AsAuS2Sr4 (space group I4/mmm) | ML-r2SCAN meta-GGA | mean electron mass: 0.40 m_e
As2Rb2S5SrTe4U(010) (space group P2/m), from the bulk band edges | ML-HSE06 hybrid DFT | ionization energy: 5.02 eV
Rb3NaTc2O8 (space group P-3m1) | ML-r2SCAN meta-GGA | hole mass: 9.5 m_e
Rh2Si on GaSb(001) | ML-r²SCAN with HSE06 band edges (remark: this method failed a lab check) | electron barrier: 0.41 eV
In3Ga3Ag2SnS10 (space group P1) | ML-HSE06 hybrid DFT | estimated band gap: 2.23 eV
CuLaSrTe3 (space group Pnma) | ML-r²SCAN+rVV10 (remark: without LO-TO splitting) | top optical phonon: 162 cm-1
Nb7O24Sr8 (space group P3m1), neutral missing O atom, O-rich | ML-r2SCAN meta-GGA | defect formation energy: 5.82 eV
Cr2Se4Ti (space group R32) | ML-DFT (PBEsol) | phonon-limited resistivity at 300 K: 106 μΩ cm